| crystal | symmetry | theory | formation energy [eV atom⁻¹] |
|---|---|---|---|
| ZnScN | I4/mmm | ML-r2SCAN meta-GGA | -1.22 |
| Sr2SnO5 | P21/m | ML-r²SCAN+rVV10 | -2.27 |
| Sc2Pd3Al9 | C2/c | ML-r2SCAN meta-GGA | -0.70 |
| Ta₃Nb₄B | P4/mmm, tetragonal | ML-r2SCAN meta-GGA | -0.13 |
| Ag₂BeSnSeS₃ | Cm, monoclinic | ML-r²SCAN+rVV10 | -0.48 |
| SrAuSnF₇ | Pmmm, orthorhombic | ML-r2SCAN meta-GGA | -2.73 |
| BiAsN | Cm, monoclinic | ML-r²SCAN+rVV10 | -0.02 |
| Y₂NiGeSe₆ | P2₁/c, monoclinic | ML-r²SCAN+rVV10 | -1.21 |
| Ba3LiNi3IrO8 | C2/c | ML-r2SCAN meta-GGA | -1.84 |
| UHO | F4̄3m, cubic | ML-r2SCAN meta-GGA | -2.04 |
| Mg3Cr4Al | Im-3m | ML-r2SCAN meta-GGA | 0.14 |
| Mg₆NiC₃ | Ia3̄, cubic | ML-r2SCAN meta-GGA | 0.10 |
| In₈SeS₅Cl₆ | Cm, monoclinic | ML-r²SCAN+rVV10 | -0.97 |
| KTa(BO3)2 | Pa-3 | ML-r2SCAN meta-GGA | -2.74 |
| Sr2PdGe6 | P-3m1 | ML-r2SCAN meta-GGA | -0.41 |
| BaSnAs₂O₅ | R3̄m, rhombohedral | ML-r2SCAN meta-GGA | -1.76 |